Formula  Functional  Remark  Electron barrier from the first layer into the second layer [eV]
interface of InP0.25As0.75 with AlSb on a (110) GaSb substrate  ML-HSE06 + SOC  this method failed a lab check  1.35
interface of Ga0.5In0.5P with Al0.25In0.75P on a (110) AlAs0.5Sb0.5 substrate  ML-HSE06 + SOC  this method failed a lab check  0.25
Si0.0625Ge0.9375/Si0.9375Ge0.0625 on Si0.25Ge0.75(001)  ML-HSE06 + SOC  this method failed a lab check  -0.70
In0.125Al0.875P/InAs0.5P0.5 on InAs(001)  ML-HSE06 + SOC  this method failed a lab check  -0.33
interface of AlSb0.875As0.125 with In0.25Ga0.75As0.375Sb0.625 on a (110) AlAs0.0625Sb0.9375 substrate  ML-HSE06 + SOC  this method failed a lab check  -1.01
In0.5625Al0.1875Ga0.25P/GaAs0.75Sb0.25 on GaAs(001)  ML-HSE06 + SOC  this method failed a lab check  -0.21
interface of InP0.75As0.25 with GaSb0.5As0.5 on a (001) InP substrate  ML-HSE06 + SOC  this method failed a lab check  0.28
interface of ZnTe0.5625S0.4375 with GaAs on a (001) ZnSe substrate  ML-HSE06 + SOC  this method failed a lab check  -0.47
AlAs0.3125Sb0.6875/In0.875Ga0.125As on InP(001)  ML-HSE06 + SOC  this method failed a lab check  -1.05
InP/In0.125Ga0.875As0.9375P0.0625 on In0.25Al0.75As(001)  ML-HSE06 + SOC  this method failed a lab check  -0.07
interface of Al0.125In0.875P with In0.25Al0.5625Ga0.1875As on a (001) InP substrate  ML-HSE06 + SOC  this method failed a lab check  0.18
interface of Ga0.4375In0.5625P with Ge on a (110) Ge substrate  ML-HSE06 + SOC  this method failed a lab check  -0.18